Calculated results with some random noise added

According to approximate HSE06, the nearest-neighbour configuration of the N_O substitutional defect and a single Li atom replacing Ga in monoclinic Ga2O3 (remark: Li_Ga–N_O(+5) has rearranged away from the named sites; the host may rearrange around Li_Ga–N_O(+5); Li_Ga–N_O(+5) may not be converged) has a binding energy when E_F lies at the host's own trapped hole's level of 3.87 eV.

According to approximate HSE06, the F_O-Mg_Zr pair in monoclinic ZrO2 in P21/c has a defect-pair binding energy for F_O(+1) + Mg_Zr(-2) → F_O–Mg_Zr(-1) of 1.26 eV.

At the approximate HSE06 level, Zn at a Ga site next to Zn in place of one Ga atom in crystalline InGaZnO4, with Ga and Zn ordered in rows shows an association energy for Zn_Ga(0) + Zn_Ga(0) → Zn_Ga–Zn_Ga(0) of 0.45 eV.

At the approximate HSE06 level, La on Hf's site next to Y on Hf's site in Hf0.5Zr0.5O2 in hafnia's polar orthorhombic form, with Hf and Zr in alternate (001) planes shows a charge-neutral pair binding energy of 0.82 eV.